Neither calculated nor measured, every value below is a machine-learned model's estimate of what the named method would find. Some random noise has been added.

Here the work of separation (relaxed separated slabs minus the joined interface, per unit area, with the impurity on its preferred side) for a film of RuAl(110) on B-ended aluminium diboride-type ZrB2(0001) with F at 4.2 atoms per nm² at the interface (remark: this method has passed no lab check, and failed one on pairs that react) is given by ML-estimated r2SCAN+rVV10 as 3.0 J/m2.
Q: What is the ML-estimated r2SCAN impurity-modified work of separation for the In(101)/orthorhombic perovskite-type LaGaO3(120) stack with 6.1e14 N atoms per square centimetre between the layers (remark: not checked against measurements)? A: 1.0 J/m².
Q: What is the ML-estimated r2SCAN work of separation (relaxed, with the impurity staying on whichever surface gives the lower energy) for the Y(0001)-on-HfC(001) (rock salt structure) interface carrying a sheet density of 5.6e14 Si atoms per cm² (remark: not checked against measurements)? A: about 1.7 J/m².
This section concerns the Ir(111)-on-baddeleyite-type HfO2(111) interface carrying Cr at an areal density of 4.1 nm^-2 (remark: not checked against measurements), whose work of separation after relaxation in ML-estimated r2SCAN is 1.3 J/m².
Checked the ML-estimated r2SCAN+rVV10 relaxed film-substrate work of separation for an interface holding C at 0.55 monolayer coverage between Ir(001) and RuO2(110) (rutile structure) (remark: this method has passed no lab check, and failed one on pairs that react) and got about 2.02 J/m².
System: the interface between In(101) and fluorite-type CeO2(111) containing N at a dose of 5.6e14 cm^-2 (remark: this method failed a lab check: a work of adhesion's change between two substrates); functional: ML-estimated r2SCAN+rVV10; relaxed separation energy per unit area: 1.2 J/m².
Note on the NiAl(110)/Li2O(110) (antifluorite structure) boundary decorated with S at an areal density of 13.6 nm^-2 (remark: not checked against measurements): relaxed work of separation (cost per unit area of detaching the film, with the impurity on the more favourable face) with ML-estimated r2SCAN is 0.33 J/m².
The value we adopt for the ML-estimated r2SCAN+rVV10 relaxed work of adhesion of an interface holding an amount of Si equivalent to 1.00 ML between Sb(0001) and W2B(101) (CuAl2 structure) (remark: this method has passed no lab check, and failed one on pairs that react) is 1.1 J/m².
The value we adopt for the ML-estimated r2SCAN impurity-modified work of separation of an overlayer of Ag(111) on TiSi2(001) (C49 structure) with C at a coverage of 2/3 ML at the buried interface (remark: not checked against measurements) is 0.9 J/m².
ML-estimated r2SCAN+rVV10 predicts the relaxed work of adhesion for the Pd(001)/TiN(001) (rock salt structure) interface with 8.4 S atoms per square nanometre (remark: this method has passed no lab check, and failed one on pairs that react) to be 1.5 J/m².
Note that the ML-estimated r2SCAN+rVV10 relaxed interfacial work of separation for the interface between Mo(110) and NbC(001) (rock salt structure) containing 0.57 ML of N (remark: this method has passed no lab check, and failed one on pairs that react) is 2.0 J/m2.
Turning to Sn(100) in contact with MnP-type PtSi(111) across an interface containing 1/2 ML of Mg (remark: this method has passed no lab check, and failed one on pairs that react), the ML-estimated r2SCAN+rVV10 work of separation after relaxation amounts to about 1.6 J/m2.
In ML-estimated r2SCAN, the impurity-modified work of separation associated with Sn(100) deposited over a sheet density of 1.3e15 C atoms per cm² on C-ended tungsten carbide-type WC(0001) (remark: not checked against measurements) is about 0.3 J/m2.
For Mo(110) on bixbyite-type Sc2O3(110) with 13.2 atoms/nm² of S where the two meet (remark: this method failed a lab check: a work of adhesion's change between two substrates), we find the ML-estimated r2SCAN+rVV10 relaxed work of separation (cost per unit area of detaching the film, with the impurity on the more favourable face) to be about 0.7 J/m².
